Predictions of a model fitted to DFT (not calculations)

Task: estimate the ML-r²SCAN, against HSE06's band edges result for Mn on Zr's site in ZrO2 [P21/c].
Answer: deepest defect energy level (above the VBM or below the CBM, whichever is closer) 2.15 eV

Task: estimate the ML-r²SCAN, against HSE06's band edges result for an Y_Ir center in IrY₃O₆ [R-3, #148].
Answer: deepest defect energy level (above the VBM or below the CBM, whichever is closer) 0.98 eV

Task: estimate the ML-r²SCAN+rVV10, against HSE06's band edges result for a Ca_Al center in AlAgS₂ [Pna2₁, #33].
Answer: deepest defect energy level (above the VBM or below the CBM, whichever is closer) 0.67 eV

Q: What does ML-r²SCAN, against HSE06's band edges give for a Hᵢ center in PtBrCl₃ [Cc, #9]?
A: The deepest defect energy level (above the VBM or below the CBM, whichever is closer) is 0.93 eV.

Task: estimate the ML-r²SCAN+rVV10, against HSE06's band edges result for interstitial H in PbSnI6 [P-3m1].
Answer: deepest defect energy level (above the VBM or below the CBM, whichever is closer) 0.90 eV

Q: What does ML-r²SCAN, against HSE06's band edges give for a Fe_Bi center in BiErBa₂O₆ [C2/m, #12] (remark: 4f levels left out)?
A: The deepest defect energy level (above the VBM or below the CBM, whichever is closer) is 1.68 eV.

Q: What does ML-r²SCAN+rVV10, against HSE06's band edges give for a Ge_N center in BeB₂N₂ [P3m1, #156]?
A: The deepest defect energy level (above the VBM or below the CBM, whichever is closer) is 1.12 eV.

Task: estimate the ML-r²SCAN+rVV10, against HSE06's band edges result for a Liᵢ center in HgCu₂SiTe₃S [Cm, #8].
Answer: deepest defect energy level (above the VBM or below the CBM, whichever is closer) 0.112 eV

Task: estimate the ML-r²SCAN, against HSE06's band edges result for a Fe_Co center in K₂NaCo₂As₃O₁₂ [I4₁/acd, #142].
Answer: deepest defect energy level (above the VBM or below the CBM, whichever is closer) 1.23 eV

Q: What does ML-r²SCAN+rVV10, against HSE06's band edges give for interstitial H in GaTe [C2/m]?
A: The deepest defect energy level (above the VBM or below the CBM, whichever is closer) is 0.75 eV.

Task: estimate the ML-r²SCAN+rVV10, against HSE06's band edges result for a Ge_As center in As₈S₉ [P2/c, #13].
Answer: deepest defect energy level (above the VBM or below the CBM, whichever is closer) 0.98 eV

Task: estimate the ML-r²SCAN, against HSE06's band edges result for an Ag_Zn center in ordered Mg₀.₅Zn₀.₅SiAs₂ [I-4, #82].
Answer: deepest defect energy level (above the VBM or below the CBM, whichever is closer) 0.434 eV

Task: estimate the ML-r²SCAN+rVV10, against HSE06's band edges result for a Cu_Cd center in ordered Cs₂Mg₀.₅Cd₂.₅Te₄ [I222, #23].
Answer: deepest defect energy level (above the VBM or below the CBM, whichever is closer) 0.97 eV

Q: What does ML-r²SCAN+rVV10, against HSE06's band edges give for a Si_Te center in ordered Cd₀.₂Zn₀.₈Te [P2₁, #4]?
A: The deepest defect energy level (above the VBM or below the CBM, whichever is closer) is 0.75 eV.

Task: estimate the ML-r²SCAN, against HSE06's band edges result for a Niᵢ center in Sn₃Be₂CsBSe₉ [Immm, #71].
Answer: deepest defect energy level (above the VBM or below the CBM, whichever is closer) 0.54 eV

Q: What does ML-r²SCAN, against HSE06's band edges give for a Hᵢ center in HfO₂ [P2₁/c, #14]?
A: The deepest defect energy level (above the VBM or below the CBM, whichever is closer) is 1.64 eV.

Task: estimate the ML-r²SCAN, against HSE06's band edges result for a Ge_Ni center in TiSiNiSeO₄ [R-3, #148].
Answer: deepest defect energy level (above the VBM or below the CBM, whichever is closer) 0.87 eV

Q: What does ML-r²SCAN+rVV10, against HSE06's band edges give for a Fᵢ center in Y₂BeSe₄ [Pnma, #62]?
A: The deepest defect energy level (above the VBM or below the CBM, whichever is closer) is 0.60 eV.

Q: What does ML-r²SCAN, against HSE06's band edges give for Sn on Si's site in Si2ON2 [Cmc21]?
A: The deepest defect energy level (above the VBM or below the CBM, whichever is closer) is 1.59 eV.

Task: estimate the ML-r²SCAN, against HSE06's band edges result for a Hᵢ center in Be₃Zn₂Te₅ [C2, #5].
Answer: deepest defect energy level (above the VBM or below the CBM, whichever is closer) 0.73 eV

Q: What does ML-r²SCAN+rVV10, against HSE06's band edges give for V on Al's site in InAlAs2 [P-4m2]?
A: The deepest defect energy level (above the VBM or below the CBM, whichever is closer) is 0.357 eV.

Task: estimate the ML-r²SCAN+rVV10, against HSE06's band edges result for a N_Te center in ordered MgTe₀.₅Se₀.₂₅S₀.₂₅ [I-42m, #121].
Answer: deepest defect energy level (above the VBM or below the CBM, whichever is closer) 0.64 eV

Q: What does ML-r²SCAN+rVV10, against HSE06's band edges give for a Mgᵢ center in Bi₄Cu₃La₃ [I-43d, #220]?
A: The deepest defect energy level (above the VBM or below the CBM, whichever is closer) is 0.148 eV.

Q: What does ML-r²SCAN+rVV10, against HSE06's band edges give for an Ir_Si center in SiS₂ [P-3m1, #164]?
A: The deepest defect energy level (above the VBM or below the CBM, whichever is closer) is 0.97 eV.

Task: estimate the ML-r²SCAN+rVV10, against HSE06's band edges result for a S_Cl center in Mo₃HfCl₁₀ [C2/m, #12].
Answer: deepest defect energy level (above the VBM or below the CBM, whichever is closer) 1.49 eV

Task: estimate the ML-r²SCAN, against HSE06's band edges result for interstitial Mg in Pu4Hf2Th2ZnO17 [C2/c].
Answer: deepest defect energy level (above the VBM or below the CBM, whichever is closer) 0.83 eV

Q: What does ML-r²SCAN, against HSE06's band edges give for Pt on Ga's site in Ga3AlN4 [Cm]?
A: The deepest defect energy level (above the VBM or below the CBM, whichever is closer) is 1.59 eV.

Q: What does ML-r²SCAN, against HSE06's band edges give for a Hᵢ center in ordered GaAs₀.₅P₀.₅ [P-4m2, #115]?
A: The deepest defect energy level (above the VBM or below the CBM, whichever is closer) is 0.79 eV.

Q: What does ML-r²SCAN, against HSE06's band edges give for a P_S center in CdYKSeS₂ [R3m, #160]?
A: The deepest defect energy level (above the VBM or below the CBM, whichever is closer) is 0.88 eV.

Q: What does ML-r²SCAN, against HSE06's band edges give for a N_O center in ScY₃O₆ [Ia-3, #206]?
A: The deepest defect energy level (above the VBM or below the CBM, whichever is closer) is 2.36 eV.

Task: estimate the ML-r²SCAN, against HSE06's band edges result for a Mo_As center in Ba₂As₂O₇ [P-1, #2].
Answer: deepest defect energy level (above the VBM or below the CBM, whichever is closer) 1.77 eV

Q: What does ML-r²SCAN, against HSE06's band edges give for a Pd_Mg center in ordered Cd₀.₂Mg₀.₈Se₀.₈S₀.₂ [Imm2, #44]?
A: The deepest defect energy level (above the VBM or below the CBM, whichever is closer) is 1.30 eV.